LaCuSc4 [P6/mmm] by ML-r²SCAN => plasma frequency ω_p 2.6 eV
In0.125Al0.875As0.375P0.625/GaAs0.8125Sb0.1875 on GaAs(001) by ML-HSE06 + SOC (remark: this method failed a lab check) => conduction band step from In0.125Al0.875As0.375P0.625 to GaAs0.8125Sb0.1875 0.1 eV